Estimates from a network trained on simulations for possibly hypothetical materials (not simulated directly):

crystal & symmetry & case & functional & remark & result \\
\hline
RaSr4U3O14 & Cmce & - & ML-r2SCAN shifted to the HSE06 gap+SOC & - & double refraction for 589 nm light 0.0236 \\
Na2KGaAs2 & Ibam & - & ML-r2SCAN+rVV10 & - & hole mass parallel to the c-axis 0.55 mₑ \\
LaRh$_{4}$Bi$_{12}$ & Im$\bar{3}$ & - & ML-r2SCAN+rVV10 & - & volume-specific absorption cross-section σ$_{abs}$/V of a small sphere in H₂O (400–700 nm) 11.4 μm²/μm³ \\
TiMnBaGa & F-43m & - & ML-r²SCAN & probably metallic, and in good metals electrons carry most of the heat & minimum lattice thermal conductivity κ$_{min}$ 0.533 W/m·K \\
La$_{5}$NiBi$_{3}$ & P6$_{3}$/mcm & - & ML-r2SCAN+rVV10 & - & specific heat c$_{v}$ at 298 K 0.162 J/(g K) \\
SrLa$_{8}$Zr$_{7}$N$_{16}$ & R$\bar{3}$ & - & ML-r²SCAN & - & reflectance at the local minimum of the reflection spectrum 5.6 % \\
P21/m HfTe3(001) on Im-3m Nb(100) & - & - & ML-r2SCAN+rVV10 & - & shortest interatomic distance across the interface 2.77 Å \\
K$_{2}$CuRh$_{4}$P$_{3}$ & P$\bar{4}$m2 & - & ML-r²SCAN & - & DOS at the Fermi level 0.395 per eV per atom \\
LaCuGeO & P4/nmm & - & ML-r²SCAN & - & incompressibility K 88 GPa \\
Nb$_{2}$VW$_{3}$Mo$_{6}$ & Immm & - & ML-r²SCAN & - & density of states at the Fermi energy including spin-orbit interaction 0.452 per eV per atom \\
YGeMo$_{3}$W$_{2}$O$_{13}$ & P2$_{1}$ & - & ML-r2SCAN+U & - & highest magnetic moment on any atom 1.66 μB \\
La$_{2}$PtZn$_{3}$Ti$_{4}$ & P$\bar{4}$m2 & - & ML-r²SCAN & - & volume-specific absorption cross-section σ$_{abs}$/V of a small sphere in H₂O (400–700 nm) 17.2 μm²/μm³ \\
Rh(SeO$_{4}$)F & P$\bar{1}$ & 300 K & ML-r²SCAN & - & lattice part of the thermal conductivity along c 8.3 W/m·K \\
Na3La2BiTe6 & C2/m & - & ML-r2SCAN+SOC & - & CB spin splitting 0.0 meV \\
TaCo$_{2}$Ni & P4/mmm & - & ML-r²SCAN & - & maximum plasma energy ħω_p 3.52 eV \\
La$_{3}$AgSiSe$_{7}$ & P6$_{3}$ & - & ML-r2SCAN+rVV10 and r2SCAN & - & maximum piezoelectric energy-harvesting figure of merit (FOM) 1.97 GPa \\